| formula | symmetry | system | theory | remark | result |
|---|---|---|---|---|---|
| magnesium zinc titanium oxide (Mg$_{14}$ZnTiO$_{16}$) | Pmmm | - | ML-r2SCAN+U | - | shear modulus G 126 GPa |
| AsCa$_2$O$_7$V | Cm | - | ML-r²SCAN | without LO-TO splitting | top zone-centre optical mode 934 cm^-1 |
| intermetallic CaYGa$_2$ (102) surface | P4/mmm | - | ML-r²SCAN | - | workfunction 3.30 eV |
| crystalline TaZr/a-HfO$_2$ interface, with 2 O/nm² at the interface | - | - | ML-r²SCAN | a learned potential made the glass | work of adhesion W$_{ad}$ for rigid separation 3.53 J/m^2 |
| H$_2$LiP$_3$ | Pna2$_1$ | - | ML-r²SCAN | - | formation energy -0.23 eV atom⁻¹ |
| LaN (100) (Fm$\bar{3}$m)/Sr$_3$Sn$_2$O$_7$ (100) (Cmcm) stack | - | - | ML-r2SCAN+rVV10 | this method failed a lab check | work of separation 0.93 J/m^2 |
| calcium silver arsenide (CaAgAs) | P$\bar{6}$2m | - | ML-HSE06 | - | predicted energy band gap 0.00 eV |
| L12 CuPd$_3$ (100) surface | - | - | ML-r²SCAN | - | r2SCAN-calculated hydrogen adsorption energy ΔE_H -0.57 eV |
| intermetallic Zr$_3$Rh$_4$Sn$_3$ | I$\bar{4}$m2 | - | ML-r²SCAN | - | bulk modulus B$_0$ 153 GPa |
| Sc3Pt4Si4 | Immm | - | ML-r²SCAN | - | shear modulus G 81 GPa |
| AuHfRu$_2$Si$_2$ | P4/mmm | - | ML-r²SCAN | - | room-temperature resistivity 23.6 uOhm cm |
| junction between InGaAs (25% In) and GaP on a (001) ZnSe substrate | - | - | ML-HSE06 with spin–orbit coupling | this method failed a lab check | VBO (In$_{0.25}$Ga$_{0.75}$As − GaP) 0.42 eV |
| AlO$_6$SbSi | P4$_2$nm | - | ML-r²SCAN | without LO-TO splitting | top zone-centre optical mode 871 cm^-1 |
| intermetallic Ta$_3$Ti$_2$ (110) surface | I4/mmm | - | ML-r2SCAN+rVV10 | - | workfunction 4.70 eV |
| monolayer MoSi$_2$N$_4$/Tl (10$\bar{1}$0) interface | - | - | ML-r2SCAN+rVV10 with HSE06 band edges | this method failed a lab check | φ$_{Bn}$ 0.08 eV |
| beryllium oxide (BeO) | P6$_3$mc | $\mathrm{Li_{Be}}$ defect | ML-PBE0 | further charges may be stable | ε(+/0) − E$_v$ 0.75 eV |
| In0.4375Ga0.5625As0.0625P0.9375/Hg0.5Zn0.25Cd0.25S0.1875Se0.8125 on Al0.0625Ga0.9375As(001) | - | - | ML-HSE06 with spin–orbit coupling | this method failed a lab check | VBO (In$_{0.4375}$Ga$_{0.5625}$As$_{0.0625}$P$_{0.9375}$ − Hg$_{0.5}$Zn$_{0.25}$Cd$_{0.25}$S$_{0.1875}$Se$_{0.8125}$) -0.09 eV |
| BaSrCu2Se2F2 | P21/c | - | ML-HSE06 | - | predicted energy band gap 2.47 eV |
| sodium copper oxide (NaCu$_2$O$_2$) | Pnma | 300 K | ML-r2SCAN+U | - | isotopically pure κ$_{ph}$ 5.5 W/m-K |
| DyH$_2$ (110) (Fm$\bar{3}$m) on a Sr$_2$GeSe$_4$ (010) (Ama2) substrate | - | - | ML-r2SCAN+rVV10 with HSE06 band edges | this method failed a lab check; 4f levels left out | φ$_{Bn}$ 0.32 eV |
| GeO$_4$V$_2$ | Fd$\bar{3}$m | $\mathrm{Va_{Ge}}^{×}$ defect, Ge-rich | ML-r2SCAN+U | - | ΔE$_f$ 1.16 eV |
| amorphous Al$_2$O$_3$–La$_2$O$_3$–MgO–SiO$_2$ (30.8 mol% Al$_2$O$_3$, 19.5 mol% La$_2$O$_3$, 34.6 mol% MgO, 15 mol% SiO$_2$) | - | - | ML-r²SCAN | a learned potential made the glass | predicted bandgap energy with band tails included 4.09 eV |
| amorphous Hf53W47 oxynitride with 72% N | - | - | ML-r2SCAN with HSE06's shift | a learned potential made the glass; this method failed a lab check | predicted E$_{Tauc}$ 2.79 eV |
| lithium cobalt niobium oxide (Li$_2$Co$_3$NbO$_8$) | P4$_3$32 | - | ML-r2SCAN+rVV10 | - | isotopically pure average lattice thermal conductivity at room temperature (r2SCAN, BTE) 22.4 W/m-K |